Approximate values from a learned model for known or invented materials (not first-principles results).

[ML-r2SCAN with HSE06's shift] glassy Al0.61Zn0.23Si0.12Ti0.04Ox (remark: a learned potential made the glass; this method failed a lab check): predicted Tauc gap = 4.54 eV
[ML-r2SCAN+rVV10] Pm-3m SrTiO3(100) on P63/mmc TlInS2(0001) (remark: this method failed a lab check): work of separation = 0.35 J/m²
[ML-r2SCAN+U+rVV10] Cs2NaCrBr6 [Fm-3m]: predicted band gap = 2.08 eV
[ML-r2SCAN] Y3AlN4 [P2/m]: predicted band gap = 0.74 eV
[ML-r2SCAN] Zr5Sc5ZnCo8Ir [P4/mmm]: bulk modulus = 121 GPa
[ML-r2SCAN] Y2Cu3Ge [Fmmm]: plasma frequency = 3.57 eV
[ML-r2SCAN, without spin-orbit coupling, over all directions] KRb2Bi3O6 [I41/amd]: mean electron mass = 0.85 m_e
[ML-r2SCAN] Y2Co3AlGe4 [P-4m2]: plasma frequency = 3.19 eV
[ML-r2SCAN+rVV10] RbPdSe [C2/m]: energy of formation = -0.78 eV/atom
[ML-r2SCAN+U] Na7Fe3O8 [P-1] (remark: without LO-TO splitting): top optical phonon = 703 cm-1
[ML-r2SCAN] BaNi2P4 [Immm], Ba–P antisite pair, charge: 0: energy to exchange two nearby atoms = 5.52 eV
[ML-r2SCAN+U and HSE06] CaCo3Ti4O12 [Im-3]: static permittivity = 152
[ML-r2SCAN+rVV10 with HSE06 band edges] P63/mmc PtSb(10-10) on Ibam GeSe2(010) (remark: this method failed a lab check): electron barrier = 0.39 eV
[ML-r2SCAN+rVV10 with HSE06 band edges] film of hexagonal GaN(11-20) on orthorhombic BeSiN2(100): valence offset (film less substrate) = 0.76 eV
[ML-r2SCAN] Ca4Cu2Si8NiSb6Pt [P-4m2]: shear modulus = 25.3 GPa
[ML-r2SCAN+rVV10] Te2S [P21]: energy of formation = 0.05 eV/atom
[ML-r2SCAN+U and HSE06] Ge2HfS6 [C2/c]: static permittivity = 10.5
[ML-HSE06] ZnCuGa4Se8 [C2]: predicted band gap = 0.00 eV
[ML-r2SCAN+rVV10] Mg2Al4O2Se5Br2 [P-3m1]: predicted band gap = 2.36 eV
[ML-r2SCAN] Sn [I41/amd], dilute Ag solute: heat of solution from its element = 0.42 eV
[ML-HSE06+SOC] Ga0.5In0.5As/Cd0.3125Hg0.6875S on MgSe0.5625Te0.4375(001) (remark: this method failed a lab check): hole barrier from the first layer into the second = 0.66 eV
[ML-r2SCAN+rVV10] glassy W0.39Al0.32La0.29Ox (remark: a learned potential made the glass): Young's modulus = 62 GPa
[ML-r2SCAN] KGd2YO4I2 [C2], (20-3) surface: ionization energy = 5.08 eV
[ML-HSE06] TlTaO3 [P41212]: electronic permittivity = 5.64